Estimates, from a fitted model

# ML-estimated Youngs modulus [GPa]; ML-estimated thermal conductivity λ [W/(m K)]
C3NP2Ti2 (No. 225), 158, 15.0
TiNb4AsO4, 255, 6.9
Ta0.54Fe0.37Al0.045Sn0.045, 265, 7.6
AgCdAlS3, 54, 0.79
NiSbSn, 116, 32.3
Ti0.44Ta0.408Nb0.072V0.08C (No. 225), 506, 19.6
SrTb2In2O7 (I4/mmm), 172, 2.19
Yb2Er2Lu2Ge6O21, 168, 3.58